Estimated by a model fitted to DFT

[estimated DFT-HSE06] cubic Y2O3 (Ia-3), hafnium-chlorine pair (Hf_Y–Cl_i) (remark: shallow levels aren't counted): transition level above valence band (+1/0) = 2.34 eV
[ML-estimated DFT-HSE06] diamond cubic Si, fluorine-nickel pair (F_Si–Ni_i) (remark: shallow levels aren't counted): transition level above valence band (+1/0) = 0.59 eV
[surrogate DFT-HSE06] c-BN, chlorine-copper pair (Cl_N–Cu_i) (remark: shallow levels aren't counted): transition level above valence band (+4/+3) = 0.1 eV
[surrogate DFT-HSE06] monoclinic InGaZnO4 (P2/m), antimony-tungsten pair (Sb_Zn–W_Ga), long-range-ordered alloy (remark: shallow levels aren't counted): transition level above valence band (+2/+1) = 2.87 eV